Every entry in this file is a machine-learned estimate of what the listed functional would return, not a calculated or measured result. Some random noise has been added.

Turning to tin(100) deposited over F at 4.1 atoms per nm² on alumina(100) (β-gallia structure) (remark: this method failed a lab check: a work of adhesion's change between two substrates), the surrogate r2SCAN+rVV10 relaxed work of separation (impurity left on the energetically preferred surface) amounts to 0.6 J m-2.
Applied to divanadium carbide (110) (ζ-Fe2N structure) covered first with a sheet density of 1.2e15 S atoms per cm² and then with CuAu(101) (remark: not checked against measurements), surrogate r2SCAN meta-GGA gives the interfacial work of separation (both surfaces relaxed, impurity retained by the one that binds it more strongly) as 0.71 J m-2.
At the surrogate r2SCAN+rVV10 level, the relaxed separation energy per unit area for Sr-terminated strontium hafnate (101) (orthorhombic perovskite structure) coated with palladium(001), with 0.56 ML of Cl at the boundary (remark: this method failed a lab check: a work of adhesion's change between two substrates) is 1.10 J m-2.
Turning to cobalt(0001) in contact with zirconia(101) (tetragonal zirconia structure) across an interface containing 2/3 ML of P (remark: this method failed a lab check: a work of adhesion's change between two substrates), the surrogate r2SCAN+rVV10 relaxed separation work amounts to 0.6 J m-2.
The value we adopt for the surrogate r2SCAN meta-GGA work of separation (relaxed separated slabs minus the joined interface, per unit area, with the impurity on its preferred side) of gallium(010) deposited over a sheet density of 7.4e14 Zr atoms per cm² on tungsten disilicide (101) (molybdenum disilicide structure) (remark: not checked against measurements) is 2.58 J m-2.
The table lists the surrogate r2SCAN+rVV10 impurity-modified work of separation for palladium(001) on hafnium oxide (111) (baddeleyite structure) with O at an areal density of 4.1 nm^-2 between them (remark: this method failed a lab check: a work of adhesion's change between two substrates) as 1.3 J m-2.
Next is the copper(111)/ZrO2-terminated barium zirconate (001) (cubic perovskite structure) interface after the addition of Al at 0.60 monolayer coverage (remark: not checked against measurements), where surrogate r2SCAN meta-GGA puts the work of separation at about 1.14 J m-2.
We report the surrogate r2SCAN meta-GGA relaxed adhesion energy (work per area to split the interface, minimized over which surface keeps the impurity) for a layer of lead(111) on a substrate of Hf-terminated hafnium diboride (0001) (aluminium diboride structure) with an amount of B equivalent to 1.29 ML sandwiched between them (remark: not checked against measurements) as about 2.1 J m-2.
In this work, the relaxed interfacial work of separation for a layer of iridium(111) on a substrate of B-terminated vanadium diboride (0001) (aluminium diboride structure) with P at 3.7 atoms per nm² sandwiched between them (remark: this method has passed no lab check, and failed one on pairs that react) at the surrogate r2SCAN+rVV10 level is 2.00 J m-2.
Estimated work of separation (relaxed separated slabs minus the joined interface, per unit area, with the impurity on its preferred side) for cerium(111) on titanium disilicide (111) (C54 structure) with 11.9 B atoms per square nanometre trapped beneath the film (remark: not checked against measurements) (surrogate r2SCAN meta-GGA): 2.4 J m-2.
The surrogate r2SCAN meta-GGA number for the interfacial work of separation (both surfaces relaxed, impurity retained by the one that binds it more strongly) of gold(001)/yttrium fluoride (111) (β-YF3 structure) with P at a coverage of 0.60 ML between film and substrate (remark: not checked against measurements) is 0.1 J m-2.
With surrogate r2SCAN+rVV10, the relaxed adhesion energy (work per area to split the interface, minimized over which surface keeps the impurity) for titanium nitride (001) on tantalum disilicide (10-11) (C40 structure) with 2.7 atoms of Al per square nanometre where the two meet (remark: this method has passed no lab check, and failed one on pairs that react) is about 1.6 J m-2.
Evaluating the relaxed interfacial work of separation for silver(111) in contact with molybdenum disilicide (001) (molybdenum disilicide structure) across an interface containing B at a dose of 9.8e14 cm^-2 (remark: this method has passed no lab check, and failed one on pairs that react) with surrogate r2SCAN+rVV10 gives 1.7 J m-2.
Based on surrogate r2SCAN+rVV10, the film-substrate work of separation (including relaxation, with the impurity remaining on the surface where it is more stable) for the indium(101)/titanium monosilicide (001) (FeB structure) interface after the addition of Mn at an areal density of 13.6 nm^-2 (remark: this method has passed no lab check, and failed one on pairs that react) is estimated at 3.2 J m-2.
Question: For the silver(111)/ruthenium dioxide (101) (rutile structure) junction incorporating Cl at 1/4 monolayer coverage (remark: this method has passed no lab check, and failed one on pairs that react), what is the interfacial work of separation (both surfaces relaxed, impurity retained by the one that binds it more strongly) in surrogate r2SCAN+rVV10? Answer: about 0.7 J m-2.
In this work, the interfacial work of separation (both surfaces relaxed, impurity retained by the one that binds it more strongly) for a layer of copper(111) on a substrate of Ta-terminated tantalum nitride (0001) (tungsten carbide structure) with 5.8 atoms of B per square nanometre sandwiched between them (remark: not checked against measurements) at the surrogate r2SCAN meta-GGA level is about 3.80 J m-2.
The table lists the surrogate r2SCAN meta-GGA relaxed work of separation (cost per unit area of detaching the film, with the impurity on the more favourable face) for an overlayer of tantalum(110) on alumina(11-20) (corundum structure) with Cl impurities at 9.8e14 cm⁻² at the buried interface (remark: not checked against measurements) as 0.2 J m-2.
The entry for a film of aluminum(111) on B-terminated tantalum diboride (0001) (aluminium diboride structure) with 5.2 B atoms per square nanometre at the interface (remark: this method has passed no lab check, and failed one on pairs that react) records the surrogate r2SCAN+rVV10 impurity-modified work of separation as 2.5 J m-2.
